Crystal  Space group  System  Theory  Result
HfTaSi2As2(102) slab  P4mm  -  an ML model of the study of adsorption in HSE06+D4 (starting from r²SCAN's structures)  CH3 adsorption energy (HSE06+D4) -0.25 eV
silver cobalt oxide(01-12) slab  R-3m  -  ML-RPBE  ΔE_H (RPBE) -0.17 eV
LaHfZn2(110) slab  P4/mmm  -  an ML model of the study of adsorption in HSE06+D4 (starting from r²SCAN's structures)  CO adsorption energy (HSE06+D4) -2.60 eV
Mg2Ta2NbVO12(10-10) slab  P63/mmc  -  ML-r2SCAN  ΔE_H* (r2SCAN) -0.73 eV
Ta2Ag3Ir2O12(310) slab  Im-3  -  ML-RPBE  ΔE_O (RPBE) 1.74 eV
Fe2Ca3NiGaSi(201) slab  Pmn21  -  ML-RPBE  RPBE adsorption energy of OH -1.74 eV
Ba3Au(130) slab  Cmcm  -  ML-r2SCAN  DFT-r2SCAN H2O adsorption energy -0.77 eV
Sr2Pd3Bi3  Immm  (001) surface  ML-r2SCAN  DFT-r2SCAN OH adsorption energy -1.17 eV
Ag2Sn8IClO8  P4/n  (001) surface  ML-RPBE  RPBE adsorption energy of OH 1.03 eV
La2V2N3  C2/m  (11-2) surface  ML-RPBE  ΔE_N (RPBE) -1.64 eV
CuNb9C6S6(0001) slab  P-31m  -  an ML model of the study of adsorption in HSE06+D4 (starting from r²SCAN's structures)  O adsorption energy (HSE06+D4) 2.07 eV
Ni6IrGe(111) slab  Fm-3m  -  ML-RPBE  ΔE_H (RPBE) -0.57 eV